ML-r2SCAN+rVV10 gives P63/mmc Ti3Al(0001) on Pm-3m ZrRh3(110), fit 3 (remark: this method failed a lab check) an interfacial work of separation of 5.52 J/m^2.
ML-r2SCAN+rVV10 predicts that F-43m BN(110) on Fm-3m Mg2Sn(110) (remark: this method failed a lab check) has an interfacial work of separation of 0.65 J/m^2.
ML-r2SCAN+rVV10 predicts that CsH (110) deposited on orthorhombic BaTiO$_{3}$ (100) (remark: this method failed a lab check) has an interfacial work of separation of 1.44 J/m^2.
ML-r2SCAN+rVV10 gives Ge (111) deposited on ZnTe (100) (remark: this method failed a lab check) an interfacial work of separation of 1.10 J/m^2.
ML-r2SCAN+rVV10 gives P63/mmc AgAlO2(10-10) on Pmmn Cu3Sn(100) (remark: this method failed a lab check) an interfacial work of separation of 1.04 J/m^2.
ML-r2SCAN+rVV10 predicts that Ti$_{2}$AlN (0001) deposited on MoSe$_{2}$ (0001), coincidence cell 2 (remark: this method failed a lab check) has an interfacial work of separation of 1.92 J/m^2.
ML-r2SCAN+rVV10 predicts that MgGeAs$_{2}$ (100) deposited on LiF (100) (remark: this method failed a lab check) has an interfacial work of separation of 0.29 J/m^2.
ML-r2SCAN+rVV10 predicts that P3121 Te(10-10) on P63/m Nb3Te4(10-10) (remark: this method failed a lab check) has an interfacial work of separation of 1.12 J/m^2.
ML-r2SCAN+rVV10 gives Au (100) deposited on CaAgAs (10$\bar{1}$0) (remark: this method failed a lab check) an interfacial work of separation of 2.07 J/m^2.
ML-r2SCAN+rVV10 predicts that TmIn$_{3}$ (110) deposited on YAlO$_{3}$ (001) (remark: this method failed a lab check) has an interfacial work of separation of 1.66 J/m^2.
ML-r2SCAN+rVV10 gives ScC (110) (Fm$\bar{3}$m) deposited on BaB$_{2}$O$_{4}$ (11$\bar{2}$0) (remark: this method failed a lab check) an interfacial work of separation of 1.14 J/m^2.
ML-r2SCAN+rVV10 predicts that LaN (100) deposited on WSe$_{2}$ (0001), coincidence cell 2 (remark: this method failed a lab check) has an interfacial work of separation of 0.54 J/m^2.